Estimates for ideal, clean interfaces

NiS (02-21)/Co2MnSi (110) stack by ML-estimated r2SCAN+rVV10 → separation work 2.51 J/m^2
Hf (0001)/ReO3 (110) stack by ML-estimated r2SCAN+rVV10 (remark: this method has passed no lab check, and failed one on pairs that react) → ideal work of separation (W_sep) 4.28 J/m^2
Ni3Ge (110)/ferroelectric orthorhombic HfO2 (100) stack by ML-estimated r2SCAN+rVV10 (remark: this method failed a lab check: work of separation) → separation work 1.91 J/m^2
tetragonal HfO2 (001)/CdBr2 (0001) [4H polytype] stack by ML-estimated r2SCAN+rVV10 → separation work 0.25 J/m^2
Fm-3m HfC(100) on Cmc21 MoP2(010) by ML-estimated r2SCAN+rVV10 → separation work 1.8 J/m^2
PtAl (100)/Zr2InN (0001) stack by ML-estimated r2SCAN+rVV10 → separation work 3.85 J/m^2
BaMoO3 (110)/BiGaO3 (001) stack by ML-estimated r2SCAN+rVV10 (remark: this method failed a lab check: work of separation) → separation work 1.23 J/m^2
C2/m NbSb2(10-1) on P63/mmc MoSe2(0001) by ML-estimated r2SCAN+rVV10 (remark: this method failed a lab check: work of separation) → separation work 0.32 J/m^2
Fm-3m Ag(100) on F-43m GaP(100) by ML-estimated r2SCAN+rVV10 (remark: this method failed a lab check: work of separation) → separation work 1.31 J/m^2
Im-3m Na(110) on Pnma Ir3Si4(100) by ML-estimated r2SCAN+rVV10 → separation work 1.49 J/m^2
Pm-3m Ni3Si(100) on R-3m NaTlO2(10-14) by ML-estimated r2SCAN+rVV10 (remark: this method failed a lab check: work of separation) → separation work 2.35 J/m^2
BaZrO3 (100)/SrO (100) stack by ML-estimated r2SCAN+rVV10 → separation work 1.09 J/m^2
P63/mmc Zr(10-11) on Pnma SrHfO3(001) by ML-estimated r2SCAN+rVV10 (remark: this method failed a lab check: work of separation) → separation work 2.17 J/m^2
Mg (0001)/HfC (110) stack by ML-estimated r2SCAN+rVV10 (remark: this method has passed no lab check, and failed one on pairs that react) → ideal work of separation (W_sep) 2.99 J/m^2
SrPd5 (10-10)/cubic C (100) stack by ML-estimated r2SCAN+rVV10 (remark: this method failed a lab check: work of separation) → separation work 3.5 J/m^2
Cmc21 K2Se3(100) on I-42d CdSnAs2(110) by ML-estimated r2SCAN+rVV10 → separation work 0.65 J/m^2
Sc2Si2O7 (010)/BaCl2 (100) stack by ML-estimated r2SCAN+rVV10 → separation work 0.71 J/m^2
R-3c Ti2O3(0001) on P63/mmc Na3Sb(0001) by ML-estimated r2SCAN+rVV10 (remark: this method failed a lab check: work of separation) → separation work 1.1 J/m^2
LaGa2 (0001)/MgI2 (0001) stack by ML-estimated r2SCAN+rVV10 (remark: this method failed a lab check: work of separation) → separation work 0.72 J/m^2
Pm-3m SrTl(110) on P63/mmc PdTe(10-10) by ML-estimated r2SCAN+rVV10 → separation work 1.5 J/m^2
R-3m Bi(01-12) on P41212 Ti5Si4(001) by ML-estimated r2SCAN+rVV10 → separation work 2.01 J/m^2
W5Si3 (100)/Ni2Ge (001) stack by ML-estimated r2SCAN+rVV10 → separation work 3.62 J/m^2
RbN3 (112)/InGaAs2 (001) [zincblende (100)] stack by ML-estimated r2SCAN+rVV10 → separation work 0.53 J/m^2
PtCoO2 (0001)/ferroelectric orthorhombic ZrO2 (100) stack by ML-estimated r2SCAN+rVV10 (remark: this method failed a lab check: work of separation) → separation work 2.84 J/m^2
Cs (100)/GdSb (100) stack by ML-estimated r2SCAN+rVV10 → separation work 0.81 J/m^2
Mn5Ge3 (10-10)/Ge (110) stack by ML-estimated r2SCAN+rVV10 (remark: this method failed a lab check: work of separation) → separation work 1.99 J/m^2
LaCuO3 (11-20)/YPt2 (110) stack by ML-estimated r2SCAN+rVV10 → separation work 3.61 J/m^2
AgMg(110) on TiO2(101) (anatase structure) by ML-estimated r2SCAN+rVV10 (remark: this method failed a lab check: a work of adhesion's change between two substrates) → ideal work of separation (W_sep) 0.98 J/m^2
RbO (011)/FeP2 (001) stack by ML-estimated r2SCAN+rVV10 → separation work 0.46 J/m^2
Ru (10-11)/SrPd5 (11-21) stack by ML-estimated r2SCAN+rVV10 → separation work 3.62 J/m^2
TaO2 (110)/ZrTe2 (0001) stack by ML-estimated r2SCAN+rVV10 → separation work 0.53 J/m^2
Ca(111) on N-ended Ta2N(0001) (ε-Fe2N structure) by ML-estimated r2SCAN+rVV10 (remark: this method has passed no lab check, and failed one on pairs that react) → ideal work of separation (W_sep) 2.62 J/m^2